Estimated by a model fitted to DFT

Within surrogate HSE06, the 1NN complex of one B atom in place of a host Si atom with the V_Si defect in α-quartz SiO2 (space group P3221) is found to have a binding energy associated with B_Si(-1) + v_Si(-2) → B_Si–v_Si(-3) of -0.6 eV.
N at an interstitial site and a single Sn atom replacing Ga side by side in crystalline InGaZnO4, with Ga and Zn ordered in rows was studied in surrogate HSE06 (remark: shallow levels aren't counted), where its E(+2/+1) − E_VBM equals 1.14 eV.
C on La's site next to Sc on La's site in hexagonal La2O3 was studied in ML-estimated HSE06, where its fixed-charge binding energy for C_La(-3) + Sc_La(0) → C_La–Sc_La(-3) equals 0.46 eV.
Within estimated HSE06, N on the O sublattice directly beside Sn at a site normally held by Y in cubic Y2O3 (remark: shallow levels aren't counted) is found to have a thermodynamic charge transition level (+3/+1) from the valence band of 1.6 eV.
Mo_int [+2] in GaP (space group F-43m) (zinc-blende) was studied in ML-estimated HSE06, where its migration enthalpy equals 1.42 eV.
Interstitial C as a nearest neighbour of Zr at a site normally held by Al in wurtzite AlN was studied in estimated HSE06 (remark: shallow levels aren't counted), where its +5/+3 charge-state transition energy above the VBM equals 0.16 eV.
C in interstitial configuration with charge +2 in garnet Y3Al5O12 was studied in surrogate r2SCAN, where its migration barrier equals 1.39 eV.
Within estimated HSE06, vacancy-mediated silicon diffusion in ZnSe (space group F-43m) (zinc-blende, on Zn's site, paired with a vacancy of Zn, charge 0) is found to have an activation energy for migration of 2.01 eV.
The 1NN complex of the Mn-on-Hf substitution with a vacancy left by a missing O atom in polar orthorhombic HfO2 was studied in ML-predicted HSE06, where its pair binding energy (Mn_Hf(-2) + v_O(0) → Mn_Hf–v_O(-2)) equals 0.61 eV.
Carbon at a nitrogen site beside carbon in place of one nitrogen atom in β-Si3N4 was studied in estimated HSE06, where its binding energy (positive if they attract) (C_N(-1) + C_N(-1) → C_N–C_N(-2)) equals -0.66 eV.
Se on As's site next to Ta on Ga's site in ZB GaAs was studied in ML-HSE06 (remark: shallow levels aren't counted), where its position of the +3/+2 level above the VBM equals 0.07 eV.
The zinc vacancy paired with a beryllium atom at an interstitial site in wurtzite ZnO was studied in ML-estimated HSE06 (remark: shallow levels aren't counted), where its +1/0 thermodynamic level below the CBM equals 2.37 eV.
Sn in place of one Ga atom beside Hf in place of one Ga atom in wurtzite GaN (space group P63mc) was studied in ML-predicted HSE06, where its binding energy of the complex formed via Hf_Ga(+1) + Sn_Ga(+1) + e⁻ → Hf_Ga–Sn_Ga(+1) equals -0.33 eV.
Within estimated HSE06, a vacant O site next to interstitial Cu in bixbyite In2O3 is found to have a binding energy (positive if they attract) (Fermi level at the conduction band's bottom) of 0.73 eV.
Within ML-HSE06, Ag on Si's site next to Mg on Si's site in Si2N2O (space group Cmc21) is found to have a complex binding energy, Ag_Si(0) + Mg_Si(0) → Ag_Si–Mg_Si(0) of 1.45 eV.
P on Si's site next to W on Si's site in hafnon, HfSiO4 was studied in estimated HSE06 (remark: shallow levels aren't counted), where its thermodynamic +1/-1 level above the valence band equals 5.43 eV.